# Machine-learning estimates for possibly hypothetical materials (not first-principles results)

ML-r2SCAN run on LuCd4NiPt2Se (space group R-3m, rhombohedral) finished: bulk modulus B = 94 GPa